These notes report only estimates from a machine-learned model of what the named methods would give, not calculations or measurements. Some random noise has been added.

In ML-HSE06, the pair binding energy (positive if bound) for neutral defects associated with an O vacancy neighboring a substitutional Fe impurity at the Ce site in fluorite CeO2 is 1.0 eV.
Question: For the Se-vacancy pair (Se_O–V_O) in ceria (CeO2) (Fm-3m, no. 225), what is the E_bind (> 0 is attractive) for neutral pair from neutral constituents in ML-HSE06? Answer: about 0.9 eV.
We report the ML-HSE06 binding energy (positive = bound) for neutral defects for a nearest-neighbor Cl_O–Co_i pair in fluorite CeO2 as -0.5 eV.
Method: ML-HSE06; property: pairing energy (energy cost of separating the pair) for neutral pair from neutral constituents; structure: Mg on Hf's site next to Pd on Hf's site in HfO2 (Pca21); value: about 1.0 eV.
We consider interstitial C next to interstitial Ti in 2H-MoS2 (P63/mmc), for which the ML-HSE06 pairing energy (positive = bound) for neutral defects is 2.1 eV.
For reference, the ML-HSE06 pair binding energy (neutral pair from neutral constituents, positive if bound) for a Se substitutional on P complexed with an In vacancy in ZB indium phosphide is 2.16 eV.
The complex binding energy (neutral pair from neutral constituents, isolated defects minus complex) that ML-HSE06 assigns to a vacancy of Si next to Se on O's site in HfSiO4 (I41/amd) is 6.93 eV.
Entry for Se on P's site next to interstitial N in zinc-blende GaP (F-43m): ML-HSE06 E_bind (neutral defects, energy cost of separating the pair) = about 1.60 eV.
